Estimates for ideal, clean interfaces

ML-r2SCAN+rVV10 gives NbTe4(100) covered by V3B4(001) a W_sep of 2.3 J m-2.
ML-r2SCAN+rVV10 gives YAg(110) covered by TiAl(101) a W_sep of 2.6 J m-2.